tetragonal HfTlAgI4 [I-42m] by ML-r2SCAN+rVV10 => mean lattice thermal conductivity with one isotope of each element at 300 K by the Boltzmann equation in r2SCAN 0.289 W/(m K)
triclinic BaCaTiSnTe2O12 [P-1], evaluated at temperature T = 300 K by ML-r2SCAN meta-GGA => isotopically pure lattice thermal conductivity 3.4 W/(m K)
triclinic GaLuF6 [P-1], evaluated at temperature T = 300 K by ML-r2SCAN+U => isotopically pure lattice thermal conductivity 3.18 W/(m K)
RbBiS2 [R-3m], at 300 K by ML-r2SCAN+rVV10 => isotopically pure lattice thermal conductivity 1.69 W/(m K)